Neural-network predictions for materials that may not exist.

Calculations on Pd (100)/1L PtS$_{2}$ with ML-r2SCAN+rVV10 yield an energy per unit area to separate the interface into unrelaxed slabs of 1.9 J m⁻².
With ML-r2SCAN+rVV10, we obtain for monolayer antimonene on NiSi2(111) an energy per unit area to separate the interface into unrelaxed slabs of 0.8 J m⁻².
With ML-r2SCAN+rVV10, we obtain for monolayer MoSe2 on TiTe2 an energy per unit area to separate the interface into unrelaxed slabs of 0.3 J m⁻².
With ML-r2SCAN+rVV10, we obtain for Cu (111)/1L PdSe$_{2}$ an energy per unit area to separate the interface into unrelaxed slabs of 1.9 J m⁻².
With ML-r2SCAN+rVV10, we obtain for monolayer BiOBr on Ta(110) an energy per unit area to separate the interface into unrelaxed slabs of 0.6 J m⁻².
With ML-r2SCAN+rVV10, we obtain for Nb (110)/1L SnSe an energy per unit area to separate the interface into unrelaxed slabs of 4.1 J m⁻².
Calculations on TaC (100)/1L PtTe$_{2}$ with ML-r2SCAN+rVV10 yield an energy per unit area to separate the interface into unrelaxed slabs of 1.0 J m⁻².
With ML-r2SCAN+rVV10, we obtain for Ir (110)/1L WSSe (Se side down) an energy per unit area to separate the interface into unrelaxed slabs of 1.5 J m⁻².
Calculations on Co (10$\bar{1}$0)/1L Bi$_{2}$Te$_{3}$ with ML-r2SCAN+rVV10 yield an energy per unit area to separate the interface into unrelaxed slabs of 2.2 J m⁻².
With ML-r2SCAN+rVV10, we obtain for Pt$_{3}$Sn (111)/1L BiOBr an energy per unit area to separate the interface into unrelaxed slabs of 0.3 J m⁻².
Calculations on Rh (100)/1L TiS$_{3}$ with ML-r2SCAN+rVV10 yield an energy per unit area to separate the interface into unrelaxed slabs of 3.2 J m⁻².
Calculations on CuZn (110)/1L PdSe$_{2}$ with ML-r2SCAN+rVV10 yield an energy per unit area to separate the interface into unrelaxed slabs of 1.9 J m⁻².
With ML-r2SCAN+rVV10, we obtain for ZrSiSe/1L ZrS$_{3}$ an energy per unit area to separate the interface into unrelaxed slabs of 0.3 J m⁻².
With ML-r2SCAN+rVV10, we obtain for monolayer GaSe on Pt3Sn(111) an energy per unit area to separate the interface into unrelaxed slabs of 0.6 J m⁻².
With ML-r2SCAN+rVV10, we obtain for In (101)/1L SnSe$_{2}$ an energy per unit area to separate the interface into unrelaxed slabs of 0.9 J m⁻².
With ML-r2SCAN+rVV10, we obtain for Ca$_{2}$N/1L PtS$_{2}$ an energy per unit area to separate the interface into unrelaxed slabs of 2.2 J m⁻².
With ML-r2SCAN+rVV10, we obtain for CoSi$_{2}$ (110)/1L PtTe$_{2}$ an energy per unit area to separate the interface into unrelaxed slabs of 1.2 J m⁻².
Calculations on TiC (100)/1L h-BN with ML-r2SCAN+rVV10 yield an energy per unit area to separate the interface into unrelaxed slabs of 0.4 J m⁻².
With ML-r2SCAN+rVV10, we obtain for monolayer GaS on TiN(110) an energy per unit area to separate the interface into unrelaxed slabs of 1.9 J m⁻².
Calculations on Ir (111)/1L SnSe$_{2}$ with ML-r2SCAN+rVV10 yield an energy per unit area to separate the interface into unrelaxed slabs of 2.8 J m⁻².
Calculations on Pb (111)/1L α-In$_{2}$Se$_{3}$ (tetrahedral In down) with ML-r2SCAN+rVV10 yield an energy per unit area to separate the interface into unrelaxed slabs of 0.3 J m⁻².
With ML-r2SCAN+rVV10, we obtain for TaN (100)/1L SnS$_{2}$ an energy per unit area to separate the interface into unrelaxed slabs of 4.6 J m⁻².
With ML-r2SCAN+rVV10, we obtain for monolayer ZrSe2 on Co(0001) an energy per unit area to separate the interface into unrelaxed slabs of 1.2 J m⁻².
With ML-r2SCAN+rVV10, we obtain for monolayer WS2 on TiSe2 an energy per unit area to separate the interface into unrelaxed slabs of 0.3 J m⁻².